Estimates from a network trained on simulations for materials that may not exist

Sc<sub>2</sub>CI<sub>3</sub> (C2/m, monoclinic) by ML-r²SCAN -> compression modulus 20.1 GPa
Cs6Na5AlAs2Te2Se2 (Ibam) by ML-r²SCAN+rVV10 -> compression modulus 19.2 GPa
BeZn3Te4 (I-42m) by ML-r²SCAN -> compression modulus 52 GPa
KEuGeS4 (P3m1) by ML-r²SCAN -> compression modulus 25.1 GPa
CaNi<sub>2</sub>B<sub>2</sub> (C2/c, monoclinic) by ML-r²SCAN -> compression modulus 139 GPa
CaLa<sub>2</sub>ZrSe<sub>6</sub> (P-31m, trigonal) by ML-r²SCAN -> compression modulus 38.9 GPa
Mo<sub>4</sub>NbRh (P4/mmm, tetragonal) by ML-r²SCAN -> compression modulus 252 GPa
ZnCd<sub>2</sub>Cu<sub>4</sub>NiMo (Pnma, orthorhombic) by ML-r²SCAN -> compression modulus 137 GPa